Machine-learning estimates, not calculations

4H-SiC [P63mc], P on C's site next to interstitial Na | ML-predicted HSE06 | pairing energy for (P_C–Na_i)^{2+} from P_C^{1+} + Na_i^{1+} (> 0 is attractive): -0.33 eV
HfZrO4 [Pc], P_Hf–Zn_Zr complex, ordered alloy | ML-HSE06 | pairing energy for (P_Hf–Zn_Zr)^{1+} from P_Hf^{1+} + Zn_Zr^{0} (> 0 is attractive): 0.88 eV
β-Ga2O3 [C2/m], Hf_i migration, charge state +2 | ML-r2SCAN | migration barrier: 1.88 eV
theta-Al2O3, Ca_Al–Ti_Al complex | estimated HSE06 (remark: shallow levels aren't counted) | (1−/0) defect level above the top of the valence band: 4.3 eV
ceria (CeO2) [Fm-3m], As on O's site next to O on Ce's site | surrogate HSE06 (remark: shallow levels aren't counted) | (1+/3+) defect level above the top of the valence band: 1.96 eV
anatase TiO2 [I41/amd], Vac_O–Cr_i complex | estimated HSE06 (remark: shallow levels aren't counted) | (4+/5+) defect level above the top of the valence band: 1.91 eV
m-HfO2, Fe_Hf–N_O complex | ML-HSE06 | pairing energy for (Fe_Hf–N_O)^{2-} from Fe_Hf^{1-} + N_O^{1-} (> 0 is attractive): -0.2 eV
wurtzite GaN [P63mc], K on Ga's site next to Si on Ga's site | ML-HSE06 | pairing energy for (K_Ga–Si_Ga)^{0} from K_Ga^{1-} + Si_Ga^{1+} (> 0 is attractive): 1.01 eV
diamond-cubic Ge, B_Ge–Na_i complex | ML-estimated HSE06 | pairing energy for (B_Ge–Na_i)^{0} from B_Ge^{1-} + Na_i^{1+} (> 0 is attractive): 0.26 eV
SiGe [F-43m], Cd migration by the interstitial mechanism, ordered zinc-blende, charge 0 | surrogate HSE06 | migration barrier: 1.1 eV
B1 MgO, Y_Mg–K_i complex | ML-HSE06 (remark: shallow levels aren't counted) | (0/1+) defect level above the top of the valence band: 6.18 eV
monoclinic ZrO2 [P21/c], C_Zr–Na_i complex | estimated HSE06 | pairing energy for (C_Zr–Na_i)^{4-} from C_Zr^{4-} + Na_i^{0} (> 0 is attractive): 2.2 eV
bulk 2H-WSe2 [P63/mmc], B_i migration, charge state +1 | ML-predicted HSE06 | migration barrier: 1.23 eV
hexagonal La2O3 [P-3m1], diffusion of the Br_O-Vac_O complex, charge state +1 | estimated r2SCAN | migration barrier: 2.58 eV
zinc-blende InP [F-43m], Pt_i migration, charge state +1 | estimated r2SCAN | migration barrier: 0.6 eV
tetragonal SrTiO3, Sn_Ti–H_i complex | estimated HSE06 | pairing energy for (Sn_Ti–H_i)^{1+} from Sn_Ti^{0} + H_i^{1+} (> 0 is attractive): -0.12 eV